Among its properties, Si$_{0.8}$Co$_{5.82}$Ni$_{0.5}$W$_{0.88}$ has an ML-estimated elastic stiffness c_11 of 406 GPa.